Properties predicted by machine learning for real and hypothetical materials

Hf2Ga3/GaAs(100) Schottky contact; ML-r2SCAN; interfacial energy per unit area (γ_int) 0.72 J/m2
Tl(0001)/SrMoO4(001) stack; ML-r2SCAN+rVV10 with HSE06 band edges; n-type SBH 0.70 eV
PtSe2 monolayer contacted by RuAl(110); ML-r2SCAN+rVV10; Wad (unrelaxed) 1.81 J/m2
monoclinic CaAuO2 (calcium gold oxide) in C2/m, #12, V_O defect; ML-HSE06 (remark: further charges may be stable); (+/0) level relative to the valence band maximum 0.61 eV
tetragonal Pr2Zr2O5S2 in I4/mmm, #139; ML-HSE06, on the structure from r2SCANh; ε∞ (HSE06) 4.72
hexagonal Tl6PbSe4 (thallium lead selenide) in P6_3mc, #186; ML-r2SCAN; ε∞ 12.8
monoclinic Ag2MgSnSeS3 in Cm, #8, neutral V_Se defect, Se-rich conditions; ML-HSE06; defect formation enthalpy ΔHf 1.94 eV
tetragonal Ba3IrO5 (barium iridium oxide) in P4/mbm, #127; ML-r2SCAN+rVV10 (remark: without LO-TO splitting); maximum zone-center phonon frequency (no LO-TO splitting) 726 cm⁻¹
orthorhombic K8SnS3Br8Cl16 in Cmm2, #35; ML-r2SCAN+rVV10; electron effective mass m* 1.52 mₑ
amorphous 32.6Al2O3·48.5SiO2·18.9B2O3; ML-r2SCAN with HSE06's shift (remark: a learned potential made the glass; this method failed a lab check); estimated Tauc-plot optical bandgap 6.66 eV
HgCd2Se2S in Cmc21, Li on Cd's site; ML-r2SCAN+rVV10 with HSE06 band edges (remark: further charges may be stable); (0/-) level relative to the valence band maximum 0.05 eV
HfMg2ZrN4 in P-3c1; ML-DD-RSH-CAM with spin-orbit coupling; estimated electronic band gap 2.28 eV
Fr2SF6 in P63mc; ML-r2SCAN; electron effective mass m* 3.2 mₑ
amorphous germanium-silicon-selenium (41 at.% Ge, 5 at.% Si and 54 at.% Se); ML-r2SCAN+D3 (remark: a learned potential made the glass); estimated band gap excluding tail states 1.62 eV
amorphous Ir45Y32Hf23 oxide; ML-r2SCAN+rVV10 (remark: a learned potential made the glass); Young's modulus of elasticity 106 GPa
amorphous SiO2/HfO2 with an oxide layer of 50% La and 50% Lu; ML-r2SCAN (remark: a learned potential made the glass; this method failed a lab check; the HfO2 is largely crystalline); ΔVT -0.449 V